Estimated by a model fitted to DFT

Compound, System, Theory, Binding energy of the pair in charge state -1 [eV]
monoclinic HfO2, "Ca in place of one Hf atom next to an extra, interstitial Mn atom", ML-estimated HSE06, 0.95